Calculated results with some random noise added

{"formula": "m-hafnium(IV) oxide", "case": "Ba_Hf–N_O", "xc": "approximate HSE06", "remark": "the host may rearrange around Ba_Hf–N_O(+3); the host may rearrange around Ba_Hf(0); the host may rearrange around N_O(+3)", "pair binding energy for Ba_Hf^{×} + N_O^{•••} ⇌ (Ba_Hf-N_O)^{•••} (isolated defects minus complex) [eV]": 3.23}
{"formula": "wurtzite gallium mononitride", "case": "B_Ga–H_i", "xc": "approximate HSE06", "pair binding energy for neutral pair from neutral constituents (isolated defects minus complex) [eV]": 0.95}